| formula | symmetry | case | functional | remark | result |
|---|---|---|---|---|---|
| YP5O14 | C2/c | O vacancy | ML-DD-RSH-CAM | further charges may be stable | (+/0) defect level above the top of the valence band 4.4 eV |
| Cr$_7$Lu$_2$N$_2$Nb$_3$ | I$\bar{4}$ | - | ML-r²SCAN | - | shear modulus 89 GPa |
| MoNa$_2$O$_6$Zr | P2$_1$/c | - | ML-r²SCAN | - | r2SCAN-calculated ε$_{inf}$ 5.4 |
| O$_4$TiV(2 1 $\bar{1}$) surface | P2$_1$/c | - | ML-RPBE | - | H adsorption energy (RPBE) -0.3 eV |
| CeHf$_3$N$_4$ | P$\bar{1}$ | - | ML-r²SCAN | - | heat of formation -1.8 eV atom⁻¹ |
| amorphous 49.4HfO$_2$-35.6ZnO-14.9In$_2$O$_3$ (mol%) | - | - | ML-r²SCAN | a learned potential made the glass | ε$_s$ 17 |
| MoPd$_3$(0 0 1) surface | Pmmn | - | ML-RPBE | - | CH$_3$ adsorption energy using the revised PBE functional of Hammer, Hansen and Nørskov 0.8 eV |
| Ga$_7$Ge$_8$O$_{28}$Rh | P1 | - | ML-r²SCAN | - | shear modulus 54 GPa |
| cobaltous bromide (CoBr$_2$) | P$\bar{3}$m1 | - | ML-r2SCAN+U+rVV10 | - | hole effective mass 2.3 m_0 |
| Mg$_2$N$_4$NdV | Pmn2$_1$ | - | ML-r²SCAN | - | hole effective mass 1.9 m_0 |
| Mg$_7$MnS$_{24}$Te$_7$Zn$_{23}$ | C2/m | - | ML-r²SCAN | - | shear modulus 27 GPa |
| BaCa2MgO4 | Cmcm | - | ML-r²SCAN | - | effective mass of electrons 0.7 m_0 |
| Be$_5$Ga$_6$In$_3$Lu$_6$Os(10$\bar{1}$2) surface | P3m1 | - | ML-RPBE | - | OH adsorption energy using the revised PBE functional of Hammer, Hansen and Nørskov -1.9 eV |
| As$_8$GaIn$_7$ | F$\bar{4}$3m | - | ML-G0W0 with spin-orbit coupling | - | estimated bandgap 0.3 eV |
| Si(111) with a BaSiF$_6$(11$\bar{2}$0) overlayer, fit 3 | - | - | ML-r2SCAN+rVV10 | this method failed a lab check | work of separation 0.5 J m-2 |
| Ni contact to 4H-SiC(000$\bar{1}$) | - | - | ML-r2SCAN with HSE06 band edges | this method failed a lab check | n-SBH 1.3 eV |
| O$_7$TaY$_3$ | Cmcm | - | ML-r²SCAN | - | hole effective mass 1.7 m_0 |
| Cu2Sb on Ga2AsSb(110) | - | - | ML-r2SCAN with HSE06 band edges | this method failed a lab check | n-SBH 0.2 eV |
| In$_2$SeSn | I$\bar{4}$2d | - | ML-r2SCAN and r2SCAN+rVV10 | - | total (electronic + ionic) dielectric constant 19 |
| La$_2$Mo$_3$Pd$_6$Si$_{16}$W$_9$ | P2$_1$/c | neutral missing Si atom, Si-rich | ML-r²SCAN | - | defect formation energy 1.9 eV |
| ZnCdSe (Zn content 18.75%)–AlGaSb (Al content 37.5%) heterointerface on InP(001) | - | - | ML-HSE06+SOC | this method failed a lab check | barrier height for electrons going from Zn$_{0.1875}$Cd$_{0.8125}$Se to Al$_{0.375}$Ga$_{0.625}$Sb 1.0 eV |
| Tm contact to InP(100) | - | - | ML-r²SCAN | - | areal energy density of the interface -3.4 J m-2 |
| Al$_3$In(0001) surface | P6$_3$/mmc | - | ML-r²SCAN | - | surface energy γ 0.6 J m-2 |
| MnIrSi3 | Pbcn | - | ML-r²SCAN | - | high-frequency relative permittivity 20 |